Mg(0001) on wurtzite-structured GaN(11−20); ML-r2SCAN+rVV10 (remark: this method failed a lab check); ideal work of separation: 1.58 J m-2
Sr3RhS2Sn3 [P-62m, No. 189], (10-10) facet; ML-DFT-r2SCAN; work function φ: 2.52 eV